Estimates, from a fitted model

Columns: ML-estimated highest zone-center phonon frequency [cm⁻¹]; ML-estimated atomic volume Ω [Å³]; ML-estimated enthalpy of formation ΔH_f [eV per atom]
KSb8: 178, 33.4, -0.10
LuGa3C3: 751, 12.83, -0.20
Rb3Ti1.6V0.4I9: 235, 40.3, -1.27
ErTiTaS6: 403, 20.7, -1.53
B4.222C0.8Zr0.2: 1503, 7.92, -0.17
RbTb(CO3)2: 1485, 13.81, -2.39
AgCo(SiO3)2: 1047, 10.89, -2.23
SiAs2O7: 1041, 11.67, -1.87